{"formula": "TlAlPo2", "sg": "I4/mcm", "xc": "ML-r2SCAN+rVV10", "shear modulus [GPa]": 15}
{"formula": "Ti2OsN", "sg": "R-3m", "xc": "ML-r2SCAN", "shear modulus [GPa]": 131}
{"formula": "GaNb3O9", "sg": "#26", "xc": "ML-r2SCAN+rVV10", "shear modulus [GPa]": 54}
{"formula": "Ir4PdV5", "sg": "#123", "xc": "ML-r2SCAN", "shear modulus [GPa]": 124}
{"formula": "As3CoMg4Sr12Te10", "sg": "#160", "xc": "ML-r2SCAN+rVV10", "shear modulus [GPa]": 26}
{"formula": "Ca4Ga5As", "sg": "Amm2", "xc": "ML-r2SCAN", "shear modulus [GPa]": 34}
{"formula": "Cs5I4N2", "sg": "#10", "xc": "ML-r2SCAN", "shear modulus [GPa]": 5}
{"formula": "Ca3O5Zn2", "sg": "#7", "xc": "ML-r2SCAN", "shear modulus [GPa]": 45}